## melt-quenched amorphous Ge0.26Si0.08Se0.66
ML-HSE06 results
remark: a learned potential made the glass
predicted gap without tail states: 2.29 eV

## Pr8Zn2Ni5PdRu6 (C2/c)
ML-r²SCAN results
plasma frequency: 2.00 eV

## Co4Pd3 (I4/mmm)
ML-r²SCAN results
plasma frequency: 6.33 eV

## amorphous SiO2/HfO2 with an oxide layer of 75% Be and 25% Ge
ML-r²SCAN results
remark: a learned potential made the glass; this method failed a lab check; the HfO2 is largely crystalline
threshold shift: 0.133 V

## SrBi2NiSe5 (Pnma), Ni on the Bi site
ML-r2SCAN+rVV10 with HSE06 band edges results
remark: further charges may be stable
transition level above valence band (0/-1): 0.46 eV

## cubic cobalt disilicide (111) grown on wurtzite-stannite Cu2CdSiS4(010)
ML-r2SCAN+rVV10 results
remark: this method failed a lab check
work of separation: 0.78 J/m²

## CaIn25GeAs27 (R3m)
ML-r2SCANh results
predicted band gap: 0.43 eV

## Ti3Au on amorphous Al2O3
ML-r²SCAN results
remark: a learned potential made the glass
unrelaxed work of separation: 2.87 J/m²

## ZrCu5 contact on InGaAs2(110)
ML-r2SCAN with HSE06 band edges results
remark: this method failed a lab check
electron barrier: -0.20 eV

## Ba2CePtO6 (Fm-3m)
ML-r2SCAN+U results
mean electron mass: 15.6 m_e

## WIr3 on GaP(001)
ML-r²SCAN results
interface energy: 1.28 J/m²

## AcY3Mn9Nb6N20 (R-3)
ML-r²SCAN results
bulk modulus: 179 GPa

## Nb2Fe5TePd10 (P4/mmm)
ML-r²SCAN results
plasma frequency: 3.27 eV

## LaNbO4 (C2/c), W-for-Nb substitution
ML-HSE06 results
remark: further charges may be stable
transition level above valence band (+1/0): 4.14 eV

## Ag with Mg in solid solution (600 K)
ML-r²SCAN results
free energy of segregation to grain boundaries: -0.14 eV

## CrVO4-type indium vanadate (010) on top of cubic indium phosphide (110)
ML-r2SCAN+rVV10 with HSE06 band edges results
valence offset (film less substrate): -2.59 eV

## CoIr3 (C2/m), (100) surface
ML-r²SCAN results
work function: 5.20 eV

## MgAs2P2O11 (P-3)
ML-r2SCAN+U and HSE06 results
electronic permittivity: 2.95

## Mg3BN3 (P4/mmm), V on Mg's site
ML-HSE06 results
remark: further charges may be stable
transition level above valence band (+1/0): 1.01 eV

## Mo2Hf (I4/mmm), (301) surface
ML-r2SCAN+rVV10 results
surface energy: 2.89 J/m2

## amorphous Te62Ba33Ta5 oxide
ML-r²SCAN results
remark: a learned potential made the glass
static dielectric constant: 15.2

## Ba2CaFe4SiO11 (P-31m)
ML-GW (G₀W₀@r2SCAN) results
predicted band gap: 4.02 eV

## monolayer tin diselenide/titanium nitride (110)
ML-r2SCAN+rVV10 with HSE06 band edges results
remark: this method failed a lab check
electron barrier: 0.12 eV

## LaAlGa6O12 (Ia-3), neutral O vacancy, O-rich growth conditions
ML-r²SCAN results
defect formation energy: 5.18 eV

## melt-quenched amorphous Ge0.7Ga0.17In0.13O1.85
ML-r2SCAN+rVV10 results
remark: a learned potential made the glass
density: 4.47 g/cm³

## Cu2V3(P5TeO20)(PO4) (P1)
ML-HSE06 results
predicted band gap: 1.12 eV

## CaNi2Bi2 (P4/mmm)
ML-r²SCAN results
phonon-limited resistivity at 300 K: 36.3 μΩ cm

## Fm-3m RbF(100) on P21/m V2O5(001)
ML-r2SCAN+rVV10 with HSE06 band edges results
valence offset (film less substrate): 1.18 eV

## cubic lead selenide (100) on top of trirutile zinc antimonate (100)
ML-r2SCAN+rVV10 with HSE06 band edges results
valence offset (film less substrate): 3.35 eV

## BaGdSi4N7 (P63mc)
ML-r²SCAN results
mean lattice thermal conductivity with one isotope of each element at 300 K by the Boltzmann equation in r2SCAN: 9.3 W/(m K)

## AuNi in contact with a-SiO2
ML-r²SCAN results
remark: a learned potential made the glass; this method failed a lab check
effective work function: 4.67 eV

## (11-22) Ba3Ag6Ge20Te2 surface (P312)
ML-r2SCAN+rVV10 results
work function: 4.14 eV